Compound  Symmetry  System  Theory  Remark  Result
glassy titanium silicon scandium oxide (Ti₀.₄₅Si₀.₃₉Sc₀.₁₆O₁.₉₂)  -  -  ML-r2SCAN with HSE06's shift  a learned potential made the glass; this method failed a lab check  predicted optical band gap Eg from the Tauc plot 4.42 eV
glassy strontium aluminum tantalum oxide (Sr₀.₅₈Al₀.₃₈Ta₀.₀₄O₁.₂₅)  -  -  ML-DFT (r2SCAN)  a learned potential made the glass  low-frequency dielectric constant 11.8
Ti4InSnN2  P-6m2  (0001) surface  ML-DFT (r2SCAN)  -  E_surf 1.59 J/m^2
Al₇Te₁₀  R32, no. 155  -  ML-DFT (r2SCAN)  -  electronic dielectric permittivity εel (r2SCAN meta-GGA) 6.87
Zn(0001) on Ti-ended Ti2SC(0001) (211 MAX structure)  -  -  ML-r2SCAN+rVV10  this method failed a lab check  interfacial cleavage energy 3.41 J/m^2
Ge₄Sn₅  I4̄m2, no. 119  -  ML-r2SCAN+rVV10  -  shear modulus of elasticity 32.0 GPa
ordered Zn₀.₇₅Cd₀.₂₅Sn₀.₂₅Ge₀.₇₅N₂  C2/c, no. 15  -  ML-hybrid DFT (HSE06)  -  formation energy -0.07 eV/atom
Sn₂TeTi₈  C2/m, no. 12  -  ML-DFT (r2SCAN)  without LO-TO splitting  highest optical phonon frequency at Γ 296 1/cm
BaIn₅Ir  P4/mmm, no. 123  (In_Ir + Ir_In) defect complex, charge: 0  ML-DFT (r2SCAN)  -  energy cost of swapping two nearby atoms 2.22 eV
PtTe₂ monolayer contacted by WSi₂ (110)  -  -  ML-r2SCAN+rVV10 with HSE06 band edges  this method failed a lab check  electron barrier height 0.83 eV
glassy indium aluminum silicon oxide (In₀.₆₉Al₀.₁₉Si₀.₁₂O₁.₅₆)  -  -  ML-DFT (r2SCAN)  a learned potential made the glass  low-frequency dielectric constant 13.2
FeMg₃  P4₂/mnm, no. 136  -  ML-DFT (r2SCAN)  -  compression modulus 51.2 GPa
C₃H₅NO₂SCa  P2₁2₁2₁, no. 19  -  ML-hybrid DFT (HSE06)  -  electronic dielectric constant 2.80
AuO₈V₃  P1̄, no. 2  -  ML-r2SCAN+rVV10  -  formation energy -2.13 eV/atom
Ba₁₂HfO₁₈Zr₂  R3̄c, no. 167  -  ML-DFT (r2SCAN)  -  effective mass of holes 2.65 mₑ
BaGe₂P₂  P4₂mc, no. 105  point defect Te_{P}, Δμ at the growth limit of lowest defect ΔHf  ML-r2SCAN with HSE06 band edges  further charges may be stable  formation energy ΔEf with the Fermi level at the center of the bandgap 1.56 eV